- Cl1 I3 U1 [C2/m]: ML-r2SCAN+rVV10 distance to the next valence band of its spin 0.035 eV
- Cd2 Ge1 P4 Sn1 [I-4], at a temperature of 300 K: ML-r²SCAN lattice thermal conductivity 14.2 W/(m K)